Estimated by a model fitted to DFT

crystal & symmetry & system & theory & result \\
\hline
zinc-blende InP & - & Li at an In site paired with substitutional O on the P sublattice & surrogate HSE06 & fixed-charge binding energy (q = -1) 1.41 eV \\
germanium & - & N on Ge's site next to P on Ge's site & ML-HSE06 & Fermi-level-dependent binding energy at mid-gap 1.1 eV \\
rutile TiO2 & P42/mnm & complex of Li at an interstitial site and In on the Ti sublattice at nearest-neighbour separation & ML-predicted HSE06 & fixed-charge binding energy for In_Ti(-1) + Li_i(+1) → In_Ti–Li_i(0) 0.05 eV \\
monoclinic ZrO2 & P21/c & Cl on O's site next to Mn on Zr's site & ML-estimated HSE06 & neutral binding energy 3.92 eV \\
β-Ga2O3 & - & first-neighbour pair formed by Nb on the Ga sublattice and In at a site normally held by Ga & ML-predicted HSE06 & complex binding energy, In_Ga(0) + Nb_Ga(0) → In_Ga–Nb_Ga(0) 0.04 eV \\
m-HfO2 & - & Cd_Hf-Ni_i pair & surrogate HSE06 & defect-pair binding energy for Cd_Hf(-2) + Ni_i(0) → Cd_Hf–Ni_i(-2) 0.64 eV \\
HfSiO4 & I41/amd & C on Hf's site next to P on O's site & surrogate HSE06 & binding energy associated with C_Hf(-4) + P_O(-1) → C_Hf–P_O(-5) 0.39 eV \\
θ-Al2O3 & - & F atom occupying an O site paired with a Sn_Al substitution & ML-estimated HSE06 & binding energy (Fermi level at the conduction band's bottom) 1.62 eV \\
silicon & - & Ba atom occupying a Si site paired with an O interstitial & ML-predicted HSE06 & binding energy of the complex formed via Ba_Si(+2) + O_i(0) → Ba_Si–O_i(+2) 1.09 eV \\
α-quartz SiO2 & P3221 & Ge on Si's site next to Li on Si's site & ML-HSE06 & binding energy of the 0 complex 0.57 eV \\
β-Si3N4 & - & single Ba atom replacing Si next to a single B atom replacing Si & ML-estimated HSE06 & binding energy of the 0 complex 1.87 eV \\
4H-SiC & P63mc & Na interstitial next to Cl on the C sublattice & surrogate HSE06 & fixed-charge binding energy (q = -1) 1.15 eV \\